Estimates, from a fitted model

# ML-estimated fundamental band gap [electron volts]
FeSi2Cl3O13 = 3.45
K2Ca2Be3F12 = 10.79
Cd0.94Hg0.06Se = 1.48
Ba2Mo3S5O18 = 3.07
ScI3 = 2.76
Sm3Al(SeO)3 = 2.14
Bi2S0.6Se2.4 = 0.39
K2LiSm2F9 = 9.57
Bi2Te1.94Se0.06S = 0.30
K0.9Na0.1S2 = 2.46
K3Na7Sn2O9 = 3.45
Al0.61Ga0.39N = 4.77
O8Pb2Si2Sn = 3.74
Cu(GaO2)2 = 2.66
Cs2Mg2(SO4)3 = 7.49
BaZr0.4Ru0.6O3 = 0.91
CuSbPbSe1.1S1.9 = 1.06
Pr2TeS6 (P2_12_12_1) = 1.84
CsEuCdSe3 = 1.81
Rb2NdHoTe2S2 = 2.66
NdGa2As2 = 0.36
Ba0.999Ca0.001ClI = 5.93
La3InCuTe7 = 0.99
Zr0.4Re0.6Br3.1 = 2.10
SrLi2GeSe4 = 2.54
K2Bi8Te13 = 0.21
BaCo2IBr5 = 3.19
O12Ru3TiZn4 = 0.87
TlBiSe3 = 0.66
HgIn2S1.6Te2.4 = 1.30
Tl3CoWO9 = 1.82
Bi2S2.46Se0.54 = 0.85